Surrogate-model predictions.

Calculations on Gd2Sc4Te3Se [R-3m] with ML-r2SCAN, quasi-harmonic to first order yield an average linear CTE at 300 K (r2SCAN) of 13.0 10⁻⁶/K.

With ML-r2SCAN+rVV10, we obtain for the HfN (100)–single-layer Sb2Te3 interface a work per unit area to rigidly separate the interface of 1.57 J/m^2.